Please note that all values here are machine-learned estimates of the indicated method's results, not actual calculations or measurements. Some random noise has been added.

For the binding energy for neutral defects (positive means attraction) for a pair made of a Co interstitial defect and a W-for-Ge substitution in zinc-blende SiGe (F4̄3m, compositionally ordered alloy), the estimated DFT-HSE06 value is 1.6 eV.
For the complex binding energy (neutral defects, positive if bound) for a defect pair of Zr substituting for Si and Li at an interstitial site in zinc-blende Si₀.₅Ge₀.₅ (F-43m, no. 216, an ordered alloy), the estimated DFT-HSE06 value is 1.0 eV.
Next is substitutional P on the Si site sitting between the Hf4CuSi4 film and the SiGe (110) surface (remark: an idealized interface), where estimated DFT-r2SCAN puts the energy of segregation (dopant at the optimal interface site minus dopant in the semiconductor) at -1.3 eV.
Result for As on Zr's site next to H on O's site in ZrSiO4 (I41/amd), estimated DFT-HSE06 level, pairing energy (positive means attraction) for neutral defects: 4.39 eV.
Within estimated DFT-HSE06, the pair binding energy (neutral defects, positive = bound) for P on O's site next to interstitial S in HfSiO4 (I41/amd) comes to 2.65 eV.
Note that the estimated DFT-r2SCAN best-site segregation energy (interface minus semiconductor interior) for the Mn interstitial at the boundary between SiGe (001) and a film of a-SiO1.22N0.52 (remark: an idealized interface; a learned potential made the glass) is about -0.7 eV.
Going by estimated DFT-HSE06, the Eb (positive means attraction) for neutral pair from neutral constituents for the (Coᵢ + Bᵢ) complex in Ge (germanium) should be 1.9 eV.
Going by estimated DFT-r2SCAN, the separation energy per unit area (after relaxation, impurity kept on the side that minimizes the energy) for Rh (001) in contact with IrO2 (100) across an interface containing 4.7e14 H atoms per square centimetre (remark: not checked against measurements) should be 2.1 J m-2.
Applied to barium substituting for indium complexed with a chromium interstitial defect in bixbyite In2O3, estimated DFT-HSE06 gives the binding energy (positive if they attract) (between neutral defects) as 3.8 eV.
With the estimated DFT-r2SCAN functional, the minimum segregation energy (interface minus semiconductor interior, at the most favourable site) for a single Te atom replacing Si at the SiGe (110) face beneath a layer of Ti5Ge3 (remark: an idealized interface) works out to -1.9 eV.
Estimated DFT-r2SCAN predicts the segregation energy for the LaGe (relaxed from COD 7222537)/Si (111) heterointerface hosting S on the Si sublattice (remark: an idealized interface) to be -3.4 eV.
In the case of the Cu (001)/Mo2N (001) interface after the addition of B at 14.4 atoms per nm² (remark: this method has passed no lab check, and failed one on pairs that react), the interfacial work of separation (both surfaces relaxed, impurity retained by the one that binds it more strongly) from estimated r2SCAN+rVV10 is 3.80 J m-2.
System: Sb on W's site next to interstitial Cl in 2H-WSe2 (P63/mmc); functional: estimated DFT-HSE06; binding energy (positive if they attract) (between neutral defects): 0.47 eV.
